| Formula | Space group | System | Functional | Result |
|---|---|---|---|---|
| LaWO4Cl | Pnma | neutral O vacancy, O-rich | ML-r²SCAN | formation energy 5.34 eV |
| CdGaRhO4 | P4_122, no. 91 | - | ML-r²SCAN | hole mass 4.1 m_e |